Estimates, from a fitted model

ML-estimated fundamental band gap [electronvolts]:
SrZnC2O6: 5.78
AlRhO3: 2.44
Bi1.08Br9Cs3Sb0.92 [P-3m1]: 2.41
AsBrO: 3.47
Cr<sub>3</sub>CsNd<sub>4</sub>Te<sub>11</sub>: 0.22
CuEuS<sub>3</sub>Sb: 1.44
Gd<sub>2</sub>O<sub>5</sub>Ti: 4.19
LiCaH3 [Pm-3m]: 3.80
Co10Ge0.75Ti2.25O16: 2.30
FeNa<sub>3</sub>O<sub>6</sub>Pt<sub>2</sub>: 1.10
Y<sub>0.14</sub>La<sub>1.26</sub>Sr<sub>1.2</sub>Ca<sub>0.4</sub>Mn<sub>2</sub>O<sub>7</sub> [I4/mmm]: 1.35
LaC6As9: 1.81
H<sub>2</sub>S<sub>3</sub>SbTl: 2.43
AgP<sub>2</sub>S<sub>4</sub>Tl: 2.24
As<sub>2</sub>Na<sub>2</sub>Se<sub>6</sub>Sn: 1.58
BaCuAuGeS4: 2.30
CdK<sub>2</sub>O<sub>6</sub>S<sub>2</sub>: 5.28
B<sub>5</sub>Cd<sub>8</sub>FS<sub>15</sub>: 2.76
O<sub>4</sub>RbTe [P2<sub>1</sub>/c]: 2.79
Al<sub>2</sub>P<sub>4</sub>Sr<sub>3</sub> [C2/c]: 1.97
AgBaEuSe<sub>3</sub>: 1.52
BaCdCe<sub>2</sub>S<sub>5</sub>: 2.31
AsF<sub>9</sub>FeOP: 3.58
KMo<sub>2</sub>O<sub>12</sub>Ta<sub>3</sub>: 1.90